Surrogate-model predictions

Task: estimate the ML-estimated HSE06 hybrid DFT result for interstitial H neighboring interstitial vanadium in 3C-SiC (space group F-43m) (remark: shallow levels aren't counted).
Answer: double donor level (+1/+2) below Ec 1.07 eV

Task: estimate the surrogate HSE06 hybrid DFT result for the La-vacancy pair (La(Hf)–V(Hf)) in ferroelectric orthorhombic HfO2.
Answer: binding energy Eb (positive means attraction) for n-type limit, EF = Ec -0.13 eV